Surrogate-model predictions

We ran surrogate r2SCAN+rVV10 on C2/m SrBi2O4(100) on Fm-3m PbSe(100) and found that its work of separation is 0.32 J/m^2.

When BaSe$_{3}$ (100) with a MgCl$_{2}$ (0001) overlayer is calculated with surrogate r2SCAN+rVV10, the work of separation is 0.14 J/m^2.

We ran surrogate r2SCAN+rVV10 on Fm-3m K2Te(111) on C2/c SrAl4O7(110) and found that its work of separation is 0.72 J/m^2.

When TiAl$_{3}$ (101) with a Nb$_{3}$Ge (111) overlayer is calculated with surrogate r2SCAN+rVV10, the work of separation is 3.82 J/m^2.